# Predictions of a model fitted to DFT for real and hypothetical materials

- tetragonal SrV₂Ir₂ (space group I4/mmm): ML-r2SCAN P-wave velocity V_P 4.45 km/s
- orthorhombic Ni₅GeSe₂ (space group Pmmm): ML-r2SCAN+rVV10 P-wave velocity V_P 3.93 km/s